Compound & Space group & Method & Formation energy from the elements [eV/atom] \\
\hline
Ge$_5$Ho$_2$MgScV$_3$ & F$\bar{4}$3m & ML-r2SCAN & -0.60 \\
Ge$_2$Ta$_3$ & Cmmm & ML-r2SCAN & -0.30 \\
Te$_4$Ti$_3$ & P6$_3$/m & ML-r²SCAN+rVV10 & -0.86 \\
Cs2ReI5Cl & I4mm & ML-r²SCAN+rVV10 & -1.04 \\